Estimated by a model fitted to DFT

At the estimated r2SCAN+rVV10 level, C2/m Hf2Te(001) on Fm-3m Ir(110) shows an interface separation energy of 3.38 J m-2.
According to estimated r2SCAN+rVV10, Zr(0001) on Ni2B(112) (CuAl2 structure) (remark: this method has passed no lab check, and failed one on pairs that react) has a work of interfacial separation per unit area of 4.84 J m-2.
According to estimated r2SCAN+rVV10, Pnma TiSi(110) grown on Cmc2_1 MoP2(010) has an interface separation energy of 2.17 J m-2.
According to estimated r2SCAN+rVV10, Pm-3m Cu3Au(100) grown on P-3m1 BaMg2P2(0001) (remark: this method failed a lab check: work of separation) has an interface separation energy of 1.68 J m-2.
At the estimated r2SCAN+rVV10 level, C2/m TaAs2(20-1) grown on Fm-3m Cu(111) shows an interface separation energy of 2.42 J m-2.
According to estimated r2SCAN+rVV10, Pm-3m Cu3Au(110) grown on Ia-3 Dy2O3(110) (remark: this method failed a lab check: work of separation) has an interface separation energy of 1.62 J m-2.
At the estimated r2SCAN+rVV10 level, Fm-3m Co2MnGa(100) grown on Fd-3m Si(110) (remark: this method failed a lab check: work of separation) shows an interface separation energy of 3.75 J m-2.
According to estimated r2SCAN+rVV10, C2 Ni5Ge3(100) grown on Pm-3m SrZrO3(100) (remark: this method failed a lab check: work of separation) has an interface separation energy of 1.58 J m-2.